amorphous Si63S31Se6 by ML-r2SCAN+D3 (remark: a learned potential made the glass) -> formation energy per atom -0.34 eV/atom
tetragonal Zr₂MoGe₂ (P4/mbm), (310) surface plane by ML-DFT-r2SCAN -> E_vac − EF 4.11 eV
rhombohedral Sr₁₄AlGaCo₁₅Au₇ (R3̄) by ML-DFT-r2SCAN -> modulus of rigidity 21.2 GPa
monoclinic CaMg₃Si₄O₁₂ (C2) by ML-DFT-r2SCAN -> modulus of rigidity 72 GPa